Crystal, Space group, Case, Method, Result
Al7Ge3N3, #186, "V_{N} (q = 0) defect, N-rich", ML-DFT-r2SCAN, E_form 4.30 eV
NdHoZr2O7, #74, -, ML-r2SCANh, high-frequency dielectric constant 4.16
ordered Hf1.5Ti0.5AlV2Zn3, #123, "V–Zn antisite pair, charge: 0", ML-DFT-r2SCAN, energy required to interchange two atoms on nearby lattice sites 0.61 eV
TiNb2Bi, Cmcm, -, ML-DFT-r2SCAN, intraband plasma frequency 2.90 eV